According to ML-r2SCAN with HSE06 band edges, a V_Zr center in O8 Ti3 Zr1 (P1) (defect formation energy minimized over growth conditions) (remark: further charges may be stable) has a formation energy for EF in the middle of the band gap of 3.64 eV. At the ML-r2SCAN with HSE06 band edges level, a Cl_O center in La2 O7 Zr2 (C2/m) (defect formation energy minimized over growth conditions) (remark: further charges may be stable) shows a formation energy for EF in the middle of the band gap of -0.16 eV.